A fitted model's guesses for materials that may not exist (not first-principles results).

crystalline VNbC2 on amorphous ZrO2 with 7 O/nm² between them by ML-r2SCAN (remark: a learned potential made the glass) => ideal work of separation with unrelaxed surfaces 3.2 J/m²
ScZr2Sb [R3] by ML-r2SCAN => Drude plasma energy ħΩ_p 1.9 eV